compound; space group; theory; Poisson coefficient
Fe3 Ru3 Ti2; R3m; ML-DFT (r2SCAN); 0.283